Mg in the W matrix (T = 600 K) / ML-DFT-r2SCAN / Gibbs free energy of grain boundary segregation -0.77 eV
TaSbO5 (P21/m), (102) surface, from the bulk band edges / ML-DFT-HSE06 / ionisation energy 8.92 eV
non-crystalline 49.5Nb₂O₅–37.4Ta₂O₅–13.1BaO (mol%) / ML-r2SCAN+rVV10 (remark: a learned potential made the glass) / formation energy per atom -2.96 eV/atom
HfMn2Fe2MoN6 (I-4m2), (100) surface / ML-RPBE / E_ad of O using RPBE -0.17 eV
lead zirconate/PbZr₀.₅Ti₀.₅O₃ heterostructure, pseudomorphic on KNbO₃(001) / an ML model of a dielectric-dependent hybrid + SOC (remark: this method failed a lab check) / electron barrier from the first layer into the second layer 0.13 eV
scandium(0001)/α-In₂Se₃ monolayer (octahedral indium down) junction / ML-r2SCAN+rVV10 / unrelaxed separation energy per unit area 6.59 J/m²
LiMgCl3 (Pm-3m) / ML-DFT-r2SCAN / electron effective mass 0.41 m₀
non-crystalline Ge₁₉Te₇₃Si₈ / ML-r2SCAN+rVV10 (remark: a learned potential made the glass) / formation energy per atom 0.05 eV/atom